1. cubic CdSe (110) contacted by WC-type ZrTe (10-11): ML-r²SCAN+rVV10 with HSE06 band edges (remark: this method failed a lab check) n-type barrier height -0.25 eV
2. P63/mmc Mg(0001) on Pm-3m KMgH3(110): ML-r²SCAN+rVV10 with HSE06 band edges (remark: this method failed a lab check) n-type barrier height 0.60 eV
3. P6/mmm NbAu2(10-10) on P-3m1 CaMg2Sb2(0001), fit 3: ML-r²SCAN+rVV10 with HSE06 band edges (remark: this method failed a lab check) n-type barrier height 0.39 eV
4. orthorhombic InI (111) contacted by hexagonal Sc5Si3 (10-10): ML-r²SCAN+rVV10 with HSE06 band edges (remark: this method failed a lab check) n-type barrier height 0.49 eV
5. SiO2 (110) (I-42d) contacted by 3C-Ag (100): ML-r²SCAN+rVV10 with HSE06 band edges (remark: this method failed a lab check) n-type barrier height 3.43 eV
6. Pm-3m TaIr3(111) on Pnna SnWO4(010): ML-r²SCAN+rVV10 with HSE06 band edges (remark: this method failed a lab check) n-type barrier height 0.25 eV
7. P-6m2 LiPd(10-11) on F-43m CdSe(110): ML-r²SCAN+rVV10 with HSE06 band edges (remark: this method failed a lab check) n-type barrier height -0.20 eV
8. chalcopyrite CaGeN2 (101) contacted by hexagonal Ti (10-10): ML-r²SCAN+rVV10 with HSE06 band edges (remark: this method failed a lab check) n-type barrier height 1.30 eV
9. rhombohedral Ca2PI (0001) contacted by orthorhombic TiSi (001): ML-r²SCAN+rVV10 with HSE06 band edges (remark: this method failed a lab check) n-type barrier height 0.70 eV
10. cubic La2O3 (110) contacted by tetragonal Nb5Si3 (110): ML-r²SCAN+rVV10 with HSE06 band edges (remark: this method failed a lab check) n-type barrier height 0.93 eV
11. triclinic HfZrO4 (110) [baddeleyite (110)] contacted by hcp Er (0001): ML-r²SCAN+rVV10 with HSE06 band edges (remark: this method failed a lab check; 4f levels left out) n-type barrier height 0.68 eV
12. trigonal La2O3 (0001) contacted by hexagonal Sr (10-10): ML-r²SCAN+rVV10 with HSE06 band edges (remark: this method failed a lab check) n-type barrier height 0.87 eV
13. cubic RbHgF3 (100) contacted by tetragonal WSi2 (001): ML-r²SCAN+rVV10 with HSE06 band edges (remark: this method failed a lab check) n-type barrier height -0.09 eV
14. Cmcm FeAl6(001) on P-3m1 HfS2(0001): ML-r²SCAN+rVV10 with HSE06 band edges (remark: this method failed a lab check) n-type barrier height 0.23 eV
15. I4/mmm In(101) on P-1 CaSn2O5(100): ML-r²SCAN+rVV10 with HSE06 band edges (remark: this method failed a lab check) n-type barrier height 0.16 eV
16. eulytine-type Bi4Ge3O12 (110) contacted by face-centered cubic Pt (111): ML-r²SCAN+rVV10 with HSE06 band edges (remark: this method failed a lab check) n-type barrier height 2.49 eV